Compound, Space group, Functional, Estimated band gap [eV]
Hf(WO3)2, "Pa-3, no. 205", ML-G0W0 with spin-orbit coupling, 2.1